ML estimates for real and hypothetical materials:

We ran ML-r2SCAN+rVV10 on Cs₃Nb₂Br₉ (space group #194) and found that its mean lattice thermal conductivity with one isotope of each element at 300 K by the Boltzmann equation in r2SCAN is 0.42 W/(m K).
We ran ML-r2SCAN meta-GGA on Tl₂Ca₂Pb₂Mg₃Ge₄Se₁₆ (space group #122) and found that its mean lattice thermal conductivity with one isotope of each element at 300 K by the Boltzmann equation in r2SCAN is 0.34 W/(m K).
We ran ML-r2SCAN meta-GGA on LiLa₂CuO₂Te₂ (space group #115) (300 K) and found that its isotopically pure lattice thermal conductivity is 2.77 W/(m K).
When Ti₂SnO₆ (space group #12) (300 K) is calculated with ML-r2SCAN+U, the isotopically pure lattice thermal conductivity is 9.0 W/(m K).